Estimated by a model fitted to DFT

estimated HSE06 predicts that In on Al's site next to Li on Al's site in alpha-Al2O3 (space group R-3c) has a binding energy (> 0 is attractive) for Fermi energy at the valence band edge of -0.07 eV.